Calculated results with some random noise added

crystal; symmetry; case; functional; remark; result
HfSiO4; -; S in interstitial configuration in the +2 charge state, zircon-type; approximate r2SCAN; -; migration barrier (along [0 0 1]) 1.2 eV
ZnS; -; Be interstitial carrying total charge +2, zinc-blende; approximate HSE06; -; diffusion barrier (in all three dimensions) 1.48 eV
diamond-cubic Ge; Fd-3m; substitutional Sb on the Ge site and the As_Ge substitutional defect side by side; approximate HSE06; -; defect-pair binding energy for As_Ge(+1) + Sb_Ge(+1) → As_Ge–Sb_Ge(+2) -0.51 eV
cubic Y2O3; Ia-3; nearest-neighbour pair of a single O vacancy and the H_i defect; approximate HSE06; the atom fills the vacancy; binding energy, neutral complex from neutral partners 2.72 eV
4H-SiC; -; S_C-Si_C complex; approximate HSE06; -; binding energy (positive if they attract) (Fermi level at the conduction band's bottom) 0.05 eV
GeO2; P42/mnm; mobile interstitial Br in charge state -1, rutile; approximate r2SCAN; -; long-range migration barrier (in all three dimensions) 0.96 eV
2H-AlN; -; Zn on Al's site next to a vacancy of N; approximate HSE06; -; fixed-charge binding energy for Zn_Al(-1) + v_N(+2) → Zn_Al–v_N(+1) 1.92 eV
Ga2O3; C2/m; Li migration by the interstitial mechanism, β-phase, charge +1; approximate r2SCAN; -; energy barrier for diffusion (excluding formation) (along [0 1 0]) 0.43 eV